{"compound": "SrMo6Se4S4", "space_group": "P1", "method": "ML-r²SCAN", "formation energy [eV/atom]": -0.95}